Estimates for ideal, clean interfaces

Formula; Functional; Remark; Interfacial work of separation [J m-2]
Na(110)–NbN(110) interface; surrogate r²SCAN+rVV10; this method has passed no lab check, and failed one on pairs that react; 1.6